These calculated values have been blurred a little, so none is exact

formula  system  functional  remark  binding energy (positive if they attract) (C_Si(-2) + Ge_Si(-2) → C_Si–Ge_Si(-4)) [eV]
beta-Si3N4  C on Si's site next to Ge on Si's site  approximate HSE06  the host may rearrange around C_Si–Ge_Si(-4); some electrons of C_Si–Ge_Si(-4) may be the host's own; C_Si–Ge_Si(-4) may not be converged  -0.34